Estimated by a model fitted to DFT

Formula & Method & Remark & Result \\
\hline
I4/mcm Mo5Ge3(100) on Fm-3m CdO(100) & ML-predicted r2SCAN+rVV10 & this method failed a lab check: work of separation & work of interfacial separation 2 J m-2 \\
Mo$_3$B$_2$(110)/β-Co(110) stack & ML-predicted r2SCAN+rVV10 & - & work of interfacial separation 5.5 J m-2 \\
TaN(10$\bar{1}$0) (P$\bar{6}$2m)/LaPd$_3$(111) stack & ML-predicted r2SCAN+rVV10 & - & work of interfacial separation 3.7 J m-2 \\
Pm-3m YAg(110) on F-43m NiMnSb(110) & ML-predicted r2SCAN+rVV10 & - & work of interfacial separation 2.4 J m-2 \\
Bi$_2$TeO$_6$(010)/AlP(100) stack & ML-predicted r2SCAN+rVV10 & - & work of interfacial separation 2.9 J m-2 \\
Ru$_7$B$_3$(0001)/YbPd(111) stack & ML-predicted r2SCAN+rVV10 & - & work of interfacial separation 3.3 J m-2 \\
PaIr$_3$(111)/YNi$_2$(111) stack & ML-predicted r2SCAN+rVV10 & - & work of interfacial separation 3.8 J m-2 \\
Ni$_3$Sn$_4$(100)/NiS(11$\bar{2}$0) stack & ML-predicted r2SCAN+rVV10 & - & work of interfacial separation 2 J m-2 \\
KLaO$_2$(10$\bar{1}$4)/K$_2$S$_3$(010) stack & ML-predicted r2SCAN+rVV10 & - & work of interfacial separation 0.6 J m-2 \\
La(001) bonded to polar orthorhombic hafnia-structured HfO$_2$(110) & ML-predicted r2SCAN+rVV10 & this method failed a lab check: a work of adhesion's change between two substrates & work of separation (WoS) 1.9 J m-2 \\
Fe$_3$Si(111)/cubic GeTe(110) stack & ML-predicted r2SCAN+rVV10 & this method failed a lab check: work of separation & work of interfacial separation 1.9 J m-2 \\
Pm-3m HfIr3(100) on P63/mmc Nb2GaC(0001) & ML-predicted r2SCAN+rVV10 & - & work of interfacial separation 6.8 J m-2 \\
triclinic HfZrO$_4$(101) [baddeleyite (-101)]/BaO$_2$(110) stack & ML-predicted r2SCAN+rVV10 & - & work of interfacial separation 1.2 J m-2 \\
KO(110)/CaO(100) stack & ML-predicted r2SCAN+rVV10 & - & work of interfacial separation 0.4 J m-2 \\
Os(0001) on AlF3(11−20) (rhombohedral trifluoride structure) & ML-predicted r2SCAN+rVV10 & this method failed a lab check: a work of adhesion's change between two substrates & work of separation (WoS) 0.4 J m-2 \\
P63/mmc Ti3Al(10-10) on P4/nmm BaHBr(001) & ML-predicted r2SCAN+rVV10 & this method failed a lab check: work of separation & work of interfacial separation 0.9 J m-2 \\
PrBr$_3$(10$\bar{1}$1)/BaO(100) stack & ML-predicted r2SCAN+rVV10 & - & work of interfacial separation 0.3 J m-2 \\
Im-3m Fe(110) on P-421m BaTe3(100) & ML-predicted r2SCAN+rVV10 & this method failed a lab check: work of separation & work of interfacial separation 2 J m-2 \\
Rh$_2$P(100)/PrScO$_3$(001) stack & ML-predicted r2SCAN+rVV10 & this method failed a lab check: work of separation & work of interfacial separation 2.1 J m-2 \\
Pm-3m MgPd(111) on Im-3m Ta(110) & ML-predicted r2SCAN+rVV10 & - & work of interfacial separation 3.5 J m-2 \\
Ta$_2$Se$_3$(10$\bar{1}$)/CuBr(110) stack & ML-predicted r2SCAN+rVV10 & this method failed a lab check: work of separation & work of interfacial separation 0.3 J m-2 \\
BaMgF$_4$(010)/Li$_2$Se(110) stack & ML-predicted r2SCAN+rVV10 & - & work of interfacial separation 0.9 J m-2 \\
P6/mmm NbB2(10-11) on R-3c NdAlO3(11-20) & ML-predicted r2SCAN+rVV10 & this method failed a lab check: work of separation & work of interfacial separation 1.5 J m-2 \\
NbAs$_2$(001)/Zr$_3$Al$_3$C$_5$(0001) stack & ML-predicted r2SCAN+rVV10 & - & work of interfacial separation 2.6 J m-2 \\
TaB$_2$(10$\bar{1}$1)/YSi(010) stack & ML-predicted r2SCAN+rVV10 & - & work of interfacial separation 2.5 J m-2 \\
Co$_2$MnGa(110)/ZnAl$_2$S$_4$(110) stack & ML-predicted r2SCAN+rVV10 & this method failed a lab check: work of separation & work of interfacial separation 1.4 J m-2 \\
Ti$_2$O(10$\bar{1}$0)/Ca$_4$Bi$_2$O(001) stack & ML-predicted r2SCAN+rVV10 & this method failed a lab check: work of separation & work of interfacial separation 1.9 J m-2 \\
PdTe(10$\bar{1}$1)/AgBr(111) stack & ML-predicted r2SCAN+rVV10 & this method failed a lab check: work of separation & work of interfacial separation 0.8 J m-2 \\
V(110)/SnSb$_2$Te$_4$(0001) stack & ML-predicted r2SCAN+rVV10 & this method failed a lab check: work of separation & work of interfacial separation 2.3 J m-2 \\
Ru(0001)/HfRu(100) stack & ML-predicted r2SCAN+rVV10 & - & work of interfacial separation 5.2 J m-2 \\
Ca$_4$P$_2$O(001)/CdTe(110) stack & ML-predicted r2SCAN+rVV10 & - & work of interfacial separation 0.7 J m-2 \\
P-6m2 ZrTe(10-11) on R-3m RbTmO2(10-14) & ML-predicted r2SCAN+rVV10 & this method failed a lab check: work of separation & work of interfacial separation 1.4 J m-2 \\